Output of a DFT surrogate:

| compound | symmetry | system | theory | result |
|---|---|---|---|---|
| HfTaGe | P4/nmm | neutral Ge vacancy, germanium-rich environment | ML-DFT-r2SCAN | ΔEf without atomic relaxation 4.21 eV |
| Ag₃PtSbTe₄ | P6₃/mmc | - | ML-r2SCAN+rVV10 | Im ε_inter at ħω = 1.25 eV 29.4 |